According to ML-DFT-r2SCAN, a Hf/ZnSe(110) Schottky contact has a γ_int of -0.28 J m-2.
At the ML-DFT-r2SCAN level, PtSn2 on Ga2AsP(001) shows a γ_int of 0.86 J m-2.
At the ML-DFT-r2SCAN level, an YPt2/GaSb(001) Schottky contact shows a γ_int of 0.32 J m-2.
At the ML-DFT-r2SCAN level, a Ni3Sn4/Ge(111) Schottky contact shows a γ_int of 0.70 J m-2.